Estimates for ideal, clean interfaces

trigonal Sc2C (0001) on rhombohedral CaPtF6 (01-12)
functional: surrogate r2SCAN+rVV10
remark: this method failed a lab check: work of separation
work per unit area to separate the interface into two free surfaces: 7 J/m²

Cmcm YGe(010) on Fm-3m Al(100)
functional: surrogate r2SCAN+rVV10
work per unit area to separate the interface into two free surfaces: 1.9 J/m²

P63/mmc Cd(10-11) on P4/mmm FePd(101)
functional: surrogate r2SCAN+rVV10
work per unit area to separate the interface into two free surfaces: 2.5 J/m²

I4/mcm RbN3(001) on P42/mnm TiO2(100)
functional: surrogate r2SCAN+rVV10
work per unit area to separate the interface into two free surfaces: 0.7 J/m²